Surrogate-model predictions

Compound	Space group	System	Method	Migration barrier [eV]
SiC	P63mc	I migration by the vacancy mechanism, 4H, on C's site, paired with a vacancy of C, charge -1	ML-r2SCAN	4.54